NiSi2(111)–single-layer SnS interface by ML-r²SCAN+rVV10 -> W_ad (unrelaxed) 0.9 J/m^2
Au(111)–single-layer HfSe2 interface by ML-r²SCAN+rVV10 -> W_ad (unrelaxed) 0.6 J/m^2
Ag(100)–single-layer MoTe2 interface by ML-r²SCAN+rVV10 -> W_ad (unrelaxed) 0.8 J/m^2
Re(10-10)–single-layer PtSe2 interface by ML-r²SCAN+rVV10 -> W_ad (unrelaxed) 3.5 J/m^2
RuO2(110)–single-layer WSe2 interface by ML-r²SCAN+rVV10 -> W_ad (unrelaxed) 0.4 J/m^2
Ta(110)–single-layer PdSe2 interface by ML-r²SCAN+rVV10 -> W_ad (unrelaxed) 5.6 J/m^2
Co(0001)–single-layer α-In2Se3 (tetrahedral In down) interface by ML-r²SCAN+rVV10 -> W_ad (unrelaxed) 2.0 J/m^2
NiTe2–single-layer MoSSe (Se side down) interface by ML-r²SCAN+rVV10 -> W_ad (unrelaxed) 0.3 J/m^2
Cr(110)–single-layer PtSe2 interface by ML-r²SCAN+rVV10 -> W_ad (unrelaxed) 2.2 J/m^2
TiC(100)–single-layer WSSe (S side down) interface by ML-r²SCAN+rVV10 -> W_ad (unrelaxed) 0.4 J/m^2
Zn(10-10)–single-layer HfS2 interface by ML-r²SCAN+rVV10 -> W_ad (unrelaxed) 0.4 J/m^2
In(001)–single-layer PdSe2 interface by ML-r²SCAN+rVV10 -> W_ad (unrelaxed) 0.7 J/m^2
ZrN(100)–single-layer HfSe2 interface by ML-r²SCAN+rVV10 -> W_ad (unrelaxed) 1.5 J/m^2
Ir(111)–single-layer MoSSe (S side down) interface by ML-r²SCAN+rVV10 -> W_ad (unrelaxed) 1.4 J/m^2
Cu(100)–single-layer BiOBr interface by ML-r²SCAN+rVV10 -> W_ad (unrelaxed) 0.5 J/m^2
monolayer SnS on VTe2 by ML-r²SCAN+rVV10 -> W_ad (unrelaxed) 0.4 J/m^2
Mo(100)–single-layer Bi2Te3 interface by ML-r²SCAN+rVV10 -> W_ad (unrelaxed) 3.9 J/m^2
Fe(100)–single-layer h-BN interface by ML-r²SCAN+rVV10 -> W_ad (unrelaxed) 0.8 J/m^2
TaS2–single-layer PtS2 interface by ML-r²SCAN+rVV10 -> W_ad (unrelaxed) 0.3 J/m^2
ZrSiTe–single-layer ZrS3 interface by ML-r²SCAN+rVV10 -> W_ad (unrelaxed) 0.3 J/m^2
Pt(110)–single-layer SnSe2 interface by ML-r²SCAN+rVV10 -> W_ad (unrelaxed) 2.6 J/m^2
Nb2CS2–single-layer PtTe2 interface by ML-r²SCAN+rVV10 -> W_ad (unrelaxed) 0.4 J/m^2
Bi(0001)–single-layer PdS2 interface by ML-r²SCAN+rVV10 -> W_ad (unrelaxed) 0.4 J/m^2
CoSi2(111)–single-layer SnO interface by ML-r²SCAN+rVV10 -> W_ad (unrelaxed) 1.2 J/m^2